ML-r2SCAN+rVV10 predicts that SrHfCaS<sub>4</sub> (112) (space group Pnma) has an IP of 5.57 eV.
ML-r²SCAN gives SrMgCu<sub>6</sub>B<sub>2</sub>O<sub>8</sub> (02-21) (space group R-3m) an IP of 4.21 eV.